Machine-learning estimates, not calculations

When the C49-structured TiSi₂(111)/AgMg(110) interface is calculated with ML-estimated r2SCAN+rVV10 (remark: this method has passed no lab check, and failed one on pairs that react), the interfacial work of separation is 1.77 J/m².

When ZrMo₂(111) covered by Zr(101̄0) is calculated with ML-estimated r2SCAN+rVV10, the interfacial work of separation is 5.43 J/m².

We ran ML-estimated r2SCAN+rVV10 on HfSi₂(010) covered by tetragonal MoO₂(001) and found that its interfacial work of separation is 2.81 J/m².

When SrBi₂O₄(100) covered by monoclinic Ga₂O₃(100) is calculated with ML-estimated r2SCAN+rVV10, the interfacial work of separation is 0.38 J/m².

When VRh₃(100) covered by YPt₂(111) is calculated with ML-estimated r2SCAN+rVV10, the interfacial work of separation is 4.37 J/m².

When F-43m BAs(110) on F-43m CdTe(110) is calculated with ML-estimated r2SCAN+rVV10, the interfacial work of separation is 0.57 J/m².

We ran ML-estimated r2SCAN+rVV10 on Pnma Nb2C(100) on I4/mcm Mo5Si3(100) and found that its interfacial work of separation is 4.28 J/m².

When Pmmn RuB2(110) on P6/mmm YSi2(10-11) is calculated with ML-estimated r2SCAN+rVV10, the interfacial work of separation is 2.44 J/m².